Output of a DFT surrogate for possibly hypothetical materials (not first-principles results)

## Ba₇SrIn₂As₁₀ (barium strontium indium arsenide) in Pm, monoclinic
ML-r2SCAN meta-GGA results
optical dielectric constant calculated with r2SCAN: 9.3

## K₀.₅Ag₀.₅Ta₀.₅Nb₀.₅O₃/CaTi₀.₂₅Zr₀.₇₅O₃ heterojunction (substrate: LaGaO₃(001))
an ML model of a dielectric-dependent hybrid + SOC results
remark: this method failed a lab check
valence band offset Ev(first layer) − Ev(second layer): 0.69 eV

## Ti₂₉V₂Zn₃₅In₇ intermetallic in Cmcm, orthorhombic
ML-r2SCAN meta-GGA results
intraband plasma frequency: 1.65 eV

## CaZn₃O₄ (calcium zinc oxide) in Cm, monoclinic, In at the Zn position
ML-HSE06 hybrid DFT results
remark: further charges may be stable
E(0/+) - E_VBM: 2.98 eV

## Ge in I4₁/amd, tetragonal, dilute Ag solute
ML-r2SCAN meta-GGA results
enthalpy of dissolution of the solute from its elemental form: 1.10 eV

## Zr₂TiN (zirconium titanium nitride) in R3̄m, rhombohedral
ML-r2SCAN meta-GGA results
shear elastic modulus: 64 GPa

## AgNbO₃/KNbO₃ heterojunction (substrate: LSAT(001))
an ML model of a dielectric-dependent hybrid + SOC results
remark: this method failed a lab check
valence band offset Ev(first layer) − Ev(second layer): 1.02 eV

## Ba3YTh3Mo5N17 in P-1
ML-r2SCAN meta-GGA results
hole effective mass: 4.2 m_e

## Ti₃Co₂PbO₉ (titanium cobalt lead oxide) in I4̄2m, tetragonal
ML-r2SCAN meta-GGA results
high-frequency dielectric constant: 6.83

## AuTc on amorphous ZrO2
ML-r2SCAN meta-GGA results
remark: a learned potential made the glass; this method failed a lab check
effective metal work function: 4.52 eV

## Co₃Sc intermetallic in Fm3̄m, cubic, (110) face
ML-RPBE results
RPBE ΔE_ads(*C): 1.06 eV

## Y2MgTe4 in R-3m
ML-r2SCAN+rVV10 results
static k value: 14.6